# Properties predicted by machine learning for possibly hypothetical materials (not calculations)

According to ML-r²SCAN, ZrNbGaIr in F-43m has a stiffness matrix element C12 of 173 GPa.